# Learned estimates of DFT results

Ca2Pt2Ga3Sn (Cm) by ML-DFT-r2SCAN => D(E_F) 0.347 per eV per atom
PdPtSi (No. 119) by ML-DFT-r2SCAN => D(E_F) 0.226 per eV per atom